Mn4CsCl9 [I4_1/a, tetragonal] by ML-r²SCAN+U+rVV10 → Debye temperature from the first moment of the phonon density of states 295 K
Y3Co2Pb3 [Cmcm] by ML-r2SCAN → Debye temperature from the first moment of the phonon density of states 220 K
ZnK4P2 [R-3m, rhombohedral] by ML-r²SCAN+rVV10 → Debye temperature from the first moment of the phonon density of states 261 K
Cu2TlO2 [Imma, orthorhombic] by ML-r2SCAN → Debye temperature from the first moment of the phonon density of states 487 K
Mn3Al3C [Fd-3m] by ML-r2SCAN → Debye temperature from the first moment of the phonon density of states 556 K
Ga12SrO19 magnetoplumbite by ML-r2SCAN → Debye temperature from the first moment of the phonon density of states 723 K
GaSi23 [Pm-3n, cubic] by ML-r2SCAN → Debye temperature from the first moment of the phonon density of states 585 K
Ag3Ni2Y [P6/mmm, hexagonal] by ML-r2SCAN → Debye temperature from the first moment of the phonon density of states 258 K
BeGeSe2 [Pmc2_1, orthorhombic] by ML-r²SCAN+rVV10 → Debye temperature from the first moment of the phonon density of states 433 K
Zr3Ge3C [Fd-3m, cubic] by ML-r2SCAN → Debye temperature from the first moment of the phonon density of states 419 K
YLaC [Cmcm] by ML-r2SCAN → Debye temperature from the first moment of the phonon density of states 363 K
NiFe2ScGeO8 [C2/c, monoclinic] by ML-r²SCAN+U → Debye temperature from the first moment of the phonon density of states 735 K
Rb2Mn3Cl8 [C2/m, monoclinic] by ML-r²SCAN+U+rVV10 → Debye temperature from the first moment of the phonon density of states 270 K
TiAg4Se4 [I-42m, tetragonal] by ML-r2SCAN → Debye temperature from the first moment of the phonon density of states 245 K
Mn2S3O12 [I4/mcm, tetragonal] by ML-r²SCAN+U → Debye temperature from the first moment of the phonon density of states 969 K
ZnGa2Si3Rh3 [Pnnm] by ML-r2SCAN → Debye temperature from the first moment of the phonon density of states 396 K
Fe3AlC [Pm-3m] by ML-r2SCAN → Debye temperature from the first moment of the phonon density of states 582 K
Rb2S3 [Cmc2_1, orthorhombic] by ML-r²SCAN+rVV10 → Debye temperature from the first moment of the phonon density of states 297 K
GaCr3ZrSe8 [R3m] by ML-r2SCAN → Debye temperature from the first moment of the phonon density of states 327 K
Mg2Cu3SbO6 [C2/m, monoclinic] by ML-r2SCAN → Debye temperature from the first moment of the phonon density of states 688 K
In2Ag [I4/mmm, tetragonal] by ML-r2SCAN → Debye temperature from the first moment of the phonon density of states 157 K
YMg2Ga9 [P4/mmm] by ML-r2SCAN → Debye temperature from the first moment of the phonon density of states 251 K
AgInSnO4 [Imma] by ML-r2SCAN → Debye temperature from the first moment of the phonon density of states 599 K
TaV4C5 [I4/m, tetragonal] by ML-r2SCAN → Debye temperature from the first moment of the phonon density of states 812 K